Within ML-r²SCAN+rVV10, Li6Cd2ZnSi3Se12 in Pmn21 is found to have a modulus of elasticity in shear of 15.6 GPa.
Within ML-r²SCAN+rVV10, two-layer LuTe3 (remark: this method failed a lab check) is found to have a work of separation of 0.391 J m⁻².
Within ML-DFT-r2SCAN, AlIrP in F-43m is found to have an E_form of -0.58 eV atom⁻¹.
Interstitial H in Li2Te in Fm-3m was studied in ML-DFT-HSE06 (remark: further charges may be stable), where its (+/0) level relative to the valence band maximum equals 1.34 eV.
ScCr6GaGe5 in P-6m2 was studied in ML-DFT-r2SCAN, where its modulus of elasticity in shear equals 86 GPa.
Within ML-DFT-PBEsol, Au2AgGa in P-4m2 is found to have an E_form of -0.08 eV atom⁻¹.
Within ML-r²SCAN with HSE06 band edges, an Y_Sr center in SrBiZnVO6 in Pnma (remark: further charges may be stable) is found to have a (0/−) level relative to the valence band maximum of 4.07 eV.
Within ML-DFT-r2SCAN, Sc3In2Ag2Sn4 in I4/mcm is found to have a predicted VBM–CBM gap of 0.00 eV.